Machine-learning estimates, not calculations

P6/mmm AlB2(10-12) on Fm-3m Co2MnSn(100) / ML-estimated r2SCAN+rVV10 / work of separation: 4.31 J/m²
C15 LuIr2(110)/chalcopyrite silver indium telluride (110) / ML-estimated r2SCAN+rVV10 (remark: this method failed a lab check: work of separation) / work of separation: 2.33 J/m²